Estimates, from a fitted model

For each compound: ML-estimated optical refractive index; ML-estimated melting point [K]
KRbTeO4 (P3m1) = 1.61 1102
KGd(SO₄)₂ = 1.61 1116
GeO = 2.45 1023
Nd₃Fe₅PdSeS₁₃ = 3.20 1343
RbSc₂Br₇Cl₂ = 1.85 734
KAlTi₃S₈ (potassium aluminum titanium sulfide) = 2.66 1324
KRbCdBrCl₃ = 1.61 787
Sr₅Eu₈Zn₄O₂₁ (strontium europium zinc oxide) = 2.05 1980